{"compound": "As4Te3", "space_group": "R-3m, No. 166", "system": "As–Te antisite pair, charge: 0", "method": "ML-r2SCAN+rVV10", "energy required to interchange two atoms on nearby lattice sites [eV]": 0.30}
{"compound": "Sn2PaCs3S6", "space_group": "C2/m, No. 12", "system": "Sn self-interstitial", "method": "ML-r2SCAN with HSE06 band edges", "remark": "further charges may be stable", "(+/0) thermodynamic transition level above the valence band edge [eV]": 1.33}
{"compound": "Ga6TiCaO12", "space_group": "Cmcm, No. 63", "method": "ML-r2SCAN+U", "predicted energy band gap [eV]": 3.37}
{"compound": "RuBaSbO6", "space_group": "P312, No. 149", "method": "ML-r2SCAN", "bulk modulus [GPa]": 99}
{"compound": "CdAl2SiP4", "space_group": "I-42m", "system": "Al on Si's site, in the growth that favours it most", "method": "ML-r2SCAN with HSE06 band edges", "remark": "further charges may be stable", "formation energy for E_F in the middle of the band gap [eV]": 0.30}
{"compound": "monolayer WSi2N4 on Ni(100)", "method": "ML-r2SCAN+rVV10 with HSE06 band edges", "remark": "this method failed a lab check", "E_c − E_F at the interface [eV]": 0.42}
{"compound": "SrZr2GeNb2O12", "space_group": "C2/c, No. 15", "method": "ML-HSE06", "predicted energy band gap [eV]": 5.02}
{"compound": "Ag(Na) alloy at 550 K", "method": "ML-r2SCAN", "grain boundary segregation free energy [eV]": -0.26}
{"compound": "In0.125Al0.5625Ga0.3125N/InAlN (In fraction 0.1875) heterojunction, pseudomorphic on GaN(0001)", "method": "ML-HSE06 + spin-orbit coupling", "remark": "this method failed a lab check", "VBM of the first layer relative to the second layer [eV]": 0.05}
{"compound": "Pd8In2Sc2Y(10-14) surface", "space_group": "R-3, No. 148", "method": "ML-r2SCAN", "surface energy per unit area [J m⁻²]": 1.33}
{"compound": "cubic Li2AgSb(110) deposited on hexagonal BaNiO3(10-10)", "method": "ML-r2SCAN+rVV10 with HSE06 band edges", "VBM of the film relative to the substrate [eV]": 3.18}
{"compound": "Ba4SeSI2", "space_group": "P2/m, No. 10", "method": "ML-HSE06", "predicted energy band gap [eV]": 0.00}